Output of a DFT surrogate for possibly hypothetical materials.

ML-r²SCAN with HSE06's shift run on Hf31.2Sr6O51.5N11.3 glass (remark: a learned potential made the glass; this method failed a lab check) finished: estimated optical band gap Eg from the Tauc plot = 4.03 eV
ML-r²SCAN with HSE06's shift run on amorphous Si4As69S27 (remark: a learned potential made the glass; this method failed a lab check) finished: estimated optical band gap Eg from the Tauc plot = 1.17 eV
ML-r²SCAN with HSE06's shift run on amorphous Si92Al8 oxynitride with 33% N (remark: a learned potential made the glass; this method failed a lab check) finished: estimated optical band gap Eg from the Tauc plot = 5.53 eV
ML-r²SCAN with HSE06's shift run on zirconium-selenium-sulfur glass (14 at.% Zr, 30 at.% Se and 56 at.% S) (remark: a learned potential made the glass; this method failed a lab check) finished: estimated optical band gap Eg from the Tauc plot = 1.72 eV
ML-r²SCAN with HSE06's shift run on tin-germanium-tellurium glass (46 at.% Sn, 26 at.% Ge and 28 at.% Te) (remark: a learned potential made the glass; this method failed a lab check) finished: estimated optical band gap Eg from the Tauc plot = 0.27 eV
ML-r²SCAN with HSE06's shift run on P/Li-doped SiO2 glass (8 cation % P and 7 cation % Li) (remark: a learned potential made the glass; this method failed a lab check) finished: estimated optical band gap Eg from the Tauc plot = 7.74 eV
ML-r²SCAN with HSE06's shift run on Y20.6Zr16.2O63.2 glass (remark: a learned potential made the glass; this method failed a lab check) finished: estimated optical band gap Eg from the Tauc plot = 5.26 eV
ML-r²SCAN with HSE06's shift run on Na19.5Ti17W5O58.6 glass (remark: a learned potential made the glass; this method failed a lab check) finished: estimated optical band gap Eg from the Tauc plot = 4.24 eV